crystal & symmetry & system & theory & remark & result \\
\hline
As2 Cr2 Cu5 O16 & P-1 & neutral Cr-site vacancy (V$_\text{Cr}$), at the Cr-rich extreme & ML-DFT (r2SCAN) & - & ΔE$_{f}$ 9.63 eV \\
B6 F1 Li1 O9 & Pna2$_{1}$ & - & ML-r2SCAN+rVV10 & - & bulk modulus 34.7 GPa \\
Ag1 Fe1 Ir1 S4 & P4$_{1}$22 & - & ML-DFT (r2SCAN) & - & hole effective mass m$_{p}$* 1.95 m0 \\
Al1 Ir1 Mn1 Ta1 (2 1 0) & F-43m & from the bulk band edges & ML-hybrid DFT (HSE06) & - & ionization energy 4.42 eV \\
Al2 Mg1 N4 Sn1 & I-42m & Al on the N site (Al$_\text{N}$) & ML-hybrid DFT (HSE06) & further charges may be stable & ε(0/-1) − E$_{v}$ 3.15 eV \\
Cu$_{3}$Au(111)/ML arsenene junction & - & - & ML-r2SCAN+rVV10 & - & unrelaxed W$_{sep}$ 1.07 J m-2 \\
Sn$_{4}$(CO$_{3}$)Br$_{6}$·H$_{2}$O (1 0 -4) & P2$_{1}$/m & - & ML-DFT (r2SCAN) & - & surface energy σ 0.09 J m-2 \\
Ba3 In1 Rh3 (1 1 1) & Cmcm & - & ML-DFT (r2SCAN) & - & E$_{vac}$ − E$_{F}$ 2.19 eV \\
NaGaGeNi4As2 & P3m1 & - & ML-hybrid DFT (HSE06) & - & estimated VBM–CBM gap 0.00 eV \\
ZrVMn2 & Fm-3m & (331) surface & ML-DFT (r2SCAN) & - & E$_{vac}$ − E$_{F}$ 3.72 eV \\
Am1 Ba2 Mo2 O10 & C2/m & - & ML-DFT (r2SCAN) & - & CBM effective mass 17.7 m0 \\
Sr$_{0.5}$Pb$_{0.5}$Hf$_{0.25}$Ge$_{0.75}$O$_{3}$/YAl$_{0.75}$Sc$_{0.25}$O$_{3}$ grown on Sr$_{0.5}$Pb$_{0.5}$Hf$_{0.25}$Ge$_{0.75}$O$_{3}$(001) & - & - & an ML model of a dielectric-dependent hybrid + SOC & this method failed a lab check & hole barrier from Sr$_{0.5}$Pb$_{0.5}$Hf$_{0.25}$Ge$_{0.75}$O$_{3}$ into YAl$_{0.75}$Sc$_{0.25}$O$_{3}$ 0.79 eV \\